Approximate values from a learned model for possibly hypothetical materials.

## TbOBr [P4/nmm]
ML-r2SCAN and r2SCAN+rVV10 results
electronic zero-frequency reflectivity R(0): 0.115